Estimated by a model fitted to DFT

bixbyite In2O3 [Ia-3], P on In's site next to interstitial Cl; ML-estimated hybrid DFT (HSE06) (remark: shallow levels aren't counted); transition level above valence band (+3/+1): 1.9 eV
hexagonal lanthanum oxide [P-3m1, #164], vanadium interstitial adjacent to titanium replacing lanthanum; ML-hybrid DFT (HSE06) (remark: shallow levels aren't counted); transition level above valence band (-1/-2): 4.81 eV
cadmium telluride, (Cl_{Te}–Al_{Cd}) defect complex; estimated hybrid DFT (HSE06) (remark: shallow levels aren't counted); transition level above valence band (+2/0): 1.37 eV
ceria (CeO2) [Fm-3m], O on Ce's site next to interstitial Mn; ML-hybrid DFT (HSE06); binding energy (positive if they attract) (O_Ce(0) + Mn_i(+2) → O_Ce–Mn_i(+2)): 2.32 eV
monoclinic hafnium oxide, vanadium interstitial adjacent to an oxygen self-interstitial; surrogate hybrid DFT (HSE06); binding energy (positive if they attract) (O_i(-2) + vanadium_i(+2) → O_i–vanadium_i(0)): 1.53 eV
cubic Y2O3 [Ia-3], Ca on Y's site next to In on Y's site; ML-estimated hybrid DFT (HSE06) (remark: shallow levels aren't counted); transition level above valence band (-2/-3): 5.53 eV
3C-silicon carbide, migration of the Sr_{Si}–V_{Si} pair, q=+2; surrogate DFT (r2SCAN); migration barrier: 5.33 eV
zinc-blende ZnS [F-43m, #216], (Fe_{i}–N_{S}) defect complex; ML-predicted hybrid DFT (HSE06) (remark: shallow levels aren't counted); transition level above valence band (+1/0): 1.65 eV
InGaZnO4 [P2/m], Te on O's site next to interstitial O, an ordered alloy; ML-predicted hybrid DFT (HSE06) (remark: shallow levels aren't counted); transition level above valence band (+4/+2): 0.47 eV
monoclinic zirconia [P21/c, #14], (S_{O}–Al_{Zr}) defect complex; ML-estimated hybrid DFT (HSE06) (remark: shallow levels aren't counted); transition level above valence band (+5/+3): 1.11 eV
ordered Hf0.5Zr0.5O2 [Pc, #7], (W_{Hf}–Sr_{Hf}) defect complex, ordered alloy structure; ML-estimated hybrid DFT (HSE06) (remark: shallow levels aren't counted); transition level below conduction band (-4/-5): 0.32 eV
bulk 2H-molybdenum disulfide, tungsten interstitial migration, q=+2; ML-estimated hybrid DFT (HSE06); migration barrier: 1.35 eV
orthorhombic nickel monosilicide, migration of the N_{Ni}–V_{Ni} pair; ML-DFT (r2SCAN); migration barrier: 2.18 eV
tetragonal rutile tin dioxide, (V_{Sn}–Se_{O}) defect complex; ML-hybrid DFT (HSE06); binding energy (positive if they attract) (Se_O(+2) + v_Sn(0) → Se_O–v_Sn(+2)): 5.76 eV
silicon, vanadium interstitial adjacent to the fluorine interstitial; ML-hybrid DFT (HSE06) (remark: shallow levels aren't counted); transition level above valence band (+1/0): 0.67 eV
Si2N2O [Cmc21], Pd migration by the interstitial mechanism, orthorhombic, charge +2; ML-predicted DFT (r2SCAN); migration barrier: 0.76 eV
zircon (ZrSiO4), (N_{i}–Re_{Zr}) defect complex; ML-predicted hybrid DFT (HSE06); binding energy (positive if they attract) (Re_Zr(+2) + N_i(0) → Re_Zr–N_i(+2)): 1.38 eV
α-alumina [R-3c, #167], (Ti_{Al}–B_{Al}) defect complex; surrogate hybrid DFT (HSE06); binding energy (positive if they attract) (B_Al(-1) + Ti_Al(-1) → B_Al–Ti_Al(-2)): 0.65 eV
gallium phosphide, (Lu_{Ga}–Cl_{P}) defect complex; ML-predicted hybrid DFT (HSE06); binding energy (positive if they attract) (Cl_P(+1) + Lu_Ga(0) → Cl_P–Lu_Ga(+1)): 0.4 eV
hafnium silicate [I41/amd, #141], (Zr_{Hf}–Nb_{Si}) defect complex; ML-estimated hybrid DFT (HSE06); binding energy (positive if they attract) (Fermi level at the valence band's top): 0.09 eV
WC-type tantalum nitride, migration of the Zr_{N}–V_{N} pair; ML-estimated DFT (r2SCAN); migration barrier: 4.68 eV
beta-gallium oxide [C2/m, #12], (Cu_{Ga}–Ca_{Ga}) defect complex; ML-estimated hybrid DFT (HSE06); binding energy (positive if they attract) (between neutral defects): 0.66 eV
wurtzite AlN [P63mc], vacancy of N next to interstitial Na; surrogate hybrid DFT (HSE06) (remark: shallow levels aren't counted); transition level above valence band (-1/-2): 5.52 eV
diamond (carbon), (Be_{i}–As_{C}) defect complex; ML-predicted hybrid DFT (HSE06) (remark: shallow levels aren't counted); transition level above valence band (+1/0): 4.38 eV
argutite (germanium dioxide), (Na_{Ge}–As_{Ge}) defect complex; estimated hybrid DFT (HSE06); binding energy (positive if they attract) (Fermi level at mid-gap): 1.42 eV
zinc-blende boron arsenide, (Cl_{As}–Cl_{As}) defect complex; estimated hybrid DFT (HSE06); binding energy (positive if they attract) (Fermi level at the conduction band's bottom): 0.86 eV
ZnSe [F-43m], As migration by the interstitial mechanism, zinc-blende, charge 0; ML-predicted DFT (r2SCAN); migration barrier: 0.52 eV
alpha-quartz silica, (Cu_{i}–Sb_{Si}) defect complex; ML-estimated hybrid DFT (HSE06); binding energy (positive if they attract) (between neutral defects): 3.88 eV
magnesium oxide, (La_{Mg}–I_{O}) defect complex; ML-hybrid DFT (HSE06) (remark: shallow levels aren't counted); transition level above valence band (+3/+2): 0.11 eV
zinc-blende Si0.5Ge0.5, (O_{i}–Lu_{Ge}) defect complex, ordered alloy structure; ML-estimated hybrid DFT (HSE06); binding energy (positive if they attract) (Lu_Ge(0) + O_i(0) → Lu_Ge–O_i(0)): 0.74 eV
fluorite-type calcium fluoride, cobalt interstitial migration, q=0; ML-predicted DFT (r2SCAN); migration barrier: 1.3 eV
gallium nitride, (O_{N}–Cu_{Ga}) defect complex; ML-estimated hybrid DFT (HSE06); binding energy (positive if they attract) (Cu_Ga(0) + O_N(+1) → Cu_Ga–O_N(+1)): 0.38 eV